# A fitted model's guesses

compound, space group, case, theory, remark, result
EuCoC4O4, No. 215, -, ML-r²SCAN, -, CBM effective mass 3.3 m₀
Ba6ZrU4NbCo2S6, R-3, -, ML-r²SCAN, -, enthalpy of formation -1.19 eV per atom
V4Pd5Sb5, No. 82, -, ML-r²SCAN, without LO-TO splitting, highest-frequency Γ mode without LO–TO splitting 243 cm-1
interface of CdS with In0.4375Al0.375Ga0.1875As grown on InP(001), -, -, ML-HSE06+SOC, this method failed a lab check, barrier height for holes going from CdS to In0.4375Al0.375Ga0.1875As -1.22 eV
H2O(SeO4), R3, -, ML-r²SCAN, without LO-TO splitting, highest-frequency Γ mode without LO–TO splitting 3254 cm-1
Na3TlGe2S7, No. 1, -, ML-r²SCAN, -, high-frequency dielectric constant ε_∞ (r2SCAN) 4.74
amorphous Te41Se59 (at.%), -, -, ML-r²SCAN+rVV10, a learned potential made the glass, per-atom formation energy 0.09 eV per atom
amorphous In72Si6Te20S2, -, -, ML-r²SCAN+rVV10, a learned potential made the glass, E-modulus 37.6 GPa
YSc3Se6, No. 11, H_i defect, ML-DD-RSH-CAM, further charges may be stable, ε(+/0) − E_v 1.19 eV
BP(110) covered by Cu(100), -, -, ML-r²SCAN+rVV10, this method failed a lab check, work of separation (WoS) 2.35 J/m^2
amorphous (HfO2)0.556(Ta2O5)0.235(TiO2)0.21, -, -, ML-r²SCAN+rVV10, a learned potential made the glass, E-modulus 120 GPa
SnCrO3F, No. 14, "F_O defect, optimal growth conditions for forming the defect", ML-r²SCAN+rVV10 with HSE06 band edges, further charges may be stable, formation energy ΔE_f with the Fermi level at the center of the bandgap 0.11 eV
Zr4Ti3CdC5, No. 223, (210) facet, ML-r²SCAN, -, work function Φ 3.45 eV
Pm-3m NdZn(110) on I41/amd Mo2N(100), -, -, ML-r²SCAN+rVV10, this method failed a lab check, work of separation (WoS) 2.73 J/m^2
Cu3Au(111) on a baddeleyite-type HfO2(111) substrate, -, -, ML-r²SCAN+rVV10, this method failed a lab check, interfacial cleavage energy 0.90 J/m^2
CaS, No. 154, "Ca diffusion via vacancies, ion charge: 2, path: the easiest", ML-r²SCAN+rVV10 on a learned potential's paths, -, E_m 1.13 eV
Nb4GaSi, No. 124, -, ML-GGA-PBEsol, -, intrinsic resistivity at 300 K 42.7 micro-ohm cm
amorphous Al66Mg19P15 oxide, -, -, ML-r²SCAN+rVV10, a learned potential made the glass, per-atom formation energy -3.06 eV per atom
amorphous Si5As30Te14Se51 (at.%), -, -, an ML model of a learned potential, -, density ρ 4.32 g/cm^3
RbAuBrO2, No. 12, -, ML-r²SCAN+rVV10, -, valence-band hole effective mass 1.99 m₀
C14H14Zr, Cc, -, ML-r²SCAN, -, static ε_r 4.31
ZrPt4Zn2N, No. 123, -, ML-r²SCAN, -, modulus of elasticity in shear 66 GPa
Cd(10-10)/1L-GaTe contact, -, -, ML-r²SCAN+rVV10, -, unrelaxed W_sep 0.32 J/m^2
Rh3Ga4, R-3m, -, ML-r²SCAN, -, free-carrier plasma frequency 5.38 eV
amorphous Sr78Ti22 oxide, -, -, ML-r²SCAN+rVV10, a learned potential made the glass, per-atom formation energy -3.18 eV per atom
CaF2, Fm-3m, O on F's site, ML-HSE06, further charges may be stable, ε(0/−) − E_v 4.26 eV
MnSn4, I4/mmm, (111) surface, ML-r²SCAN+rVV10, -, work function Φ 4.24 eV
interface of AlxGa1−xN (x = 0.25) with In0.0625Al0.1875Ga0.75N grown on GaN(0001), -, -, ML-HSE06+SOC, this method failed a lab check, barrier height for holes going from Al0.25Ga0.75N to In0.0625Al0.1875Ga0.75N -0.13 eV
Ca2TeSe, I-42d, (102) surface, ML-r²SCAN+rVV10, -, ionization potential 5.25 eV
Pb2TiAlI6, P21/m, (001) surface, ML-r²SCAN+rVV10, -, surface energy 0.15 J/m^2
Ti(0001) on a Ca-terminated CaZrO3(010) substrate, -, -, ML-r²SCAN+rVV10, this method failed a lab check, interfacial cleavage energy 1.89 J/m^2
TlDyAs2Se5, No. 62, (001) facet, ML-r²SCAN+rVV10, 4f levels left out, ionization potential 5.37 eV